Approximate values from a learned model (not calculations).

1. RhPb₂/Ge (110) Schottky junction: ML-r2SCAN with HSE06 band edges (remark: this method failed a lab check) electron injection barrier 0.63 eV
2. Cd₃V₂O₈ (cadmium orthovanadate) (Fdd2): ML-DFT-r2SCAN mh 4.1 m_0